# Output of a DFT surrogate for real and hypothetical materials

Ag(111) on K-ended KMgF3(001) (cubic perovskite structure) was studied in ML-r²SCAN+rVV10 with HSE06 band edges, where its electron barrier equals 5.52 eV.

a V(110) coating on BaWO4(001) was studied in ML-r²SCAN+rVV10 with HSE06 band edges, where its electron barrier equals 1.39 eV.